Sn3Zn(OH)6Cl2 (R-3m) | ML-DFT (r2SCAN) (remark: without LO-TO splitting) | top zone-centre optical mode: 3759 cm^-1
L12 trinickel silicide | ML-DFT (r2SCAN) (remark: without LO-TO splitting) | top zone-centre optical mode: 347 cm^-1
CaNbP2O8 (C2/m) | ML-hybrid DFT (HSE06) (remark: without LO-TO splitting) | top zone-centre optical mode: 1213 cm^-1
Sr4Ti3O10 (I4/mmm) | ML-DFT (r2SCAN) (remark: without LO-TO splitting) | top zone-centre optical mode: 722 cm^-1
Sr6As2PN (P21/c) | ML-DFT (r2SCAN) (remark: without LO-TO splitting) | top zone-centre optical mode: 365 cm^-1
InCdLiO3 (P-1) | ML-DFT (r2SCAN) (remark: without LO-TO splitting) | top zone-centre optical mode: 601 cm^-1
AgGaRb2F6 (Pm) | ML-DFT (r2SCAN) (remark: without LO-TO splitting) | top zone-centre optical mode: 544 cm^-1
Sr2Ge7O16 (R-3) | ML-DFT (r2SCAN) (remark: without LO-TO splitting) | top zone-centre optical mode: 860 cm^-1
Cd2ZnTa6O18 (P3m1) | ML-r2SCANh (remark: without LO-TO splitting) | top zone-centre optical mode: 932 cm^-1
Hg3MgSe4 (I-42m) | ML-DFT (r2SCAN) (remark: without LO-TO splitting) | top zone-centre optical mode: 276 cm^-1
InBiS (P213) | ML-DFT (r2SCAN) (remark: without LO-TO splitting) | top zone-centre optical mode: 235 cm^-1
SrZnSi2N4 (I-4) | ML-DFT (r2SCAN) (remark: without LO-TO splitting) | top zone-centre optical mode: 941 cm^-1